Estimates for ideal, clean interfaces

* ScGe(001)/LaNbO4(010) interface: ML-estimated r2SCAN+rVV10 (remark: this method failed a lab check: work of separation) ideal work of separation 1.25 J m⁻²
* Aem2 Ta3S2(010) on P4/mbm V3B2(100): ML-estimated r2SCAN+rVV10 ideal work of separation 2.07 J m⁻²
* P63/mcm Zr5Al3C(0001) on Fddd TiSi2(010): ML-estimated r2SCAN+rVV10 ideal work of separation 3.79 J m⁻²
* BAs(111)B/CaF2(111) interface: ML-estimated r2SCAN+rVV10 ideal work of separation 0.83 J m⁻²
* Pm-3m Ti3AlC(100) on F-43m ScPtSb(100): ML-estimated r2SCAN+rVV10 (remark: this method failed a lab check: work of separation) ideal work of separation 2.5 J m⁻²
* NbAs(101)/Ta2Si(101) interface: ML-estimated r2SCAN+rVV10 ideal work of separation 3.24 J m⁻²
* Be(0001)/Bi2OS2(001) interface: ML-estimated r2SCAN+rVV10 (remark: this method failed a lab check: work of separation) ideal work of separation 0.69 J m⁻²
* TiSb2(101)/SrCN2(01-12) interface: ML-estimated r2SCAN+rVV10 (remark: this method failed a lab check: work of separation) ideal work of separation 0.69 J m⁻²
* NiTe2(0001)/TiIr3(100) interface: ML-estimated r2SCAN+rVV10 ideal work of separation 2.72 J m⁻²
* PtSi(100)/Co2Al9(011) interface: ML-estimated r2SCAN+rVV10 ideal work of separation 3.4 J m⁻²
* PrMg(100)/TiSe(10-10) interface: ML-estimated r2SCAN+rVV10 ideal work of separation 1.71 J m⁻²
* NbTe2(20-1)/SnS2(0001) interface: ML-estimated r2SCAN+rVV10 (remark: this method failed a lab check: work of separation) ideal work of separation 0.3 J m⁻²
* Pm-3n Cr3Si(111) on P63/mmc Ta2GaC(0001): ML-estimated r2SCAN+rVV10 ideal work of separation 5.74 J m⁻²
* In(110)/NbRu(110) interface: ML-estimated r2SCAN+rVV10 ideal work of separation 2.8 J m⁻²
* P63/mmc Ti2GaN(0001) on Fd-3m ZnCr2O4(111): ML-estimated r2SCAN+rVV10 (remark: this method failed a lab check: work of separation) ideal work of separation 3.51 J m⁻²
* TlI(010)/Ca2Sn(100) interface: ML-estimated r2SCAN+rVV10 ideal work of separation 0.77 J m⁻²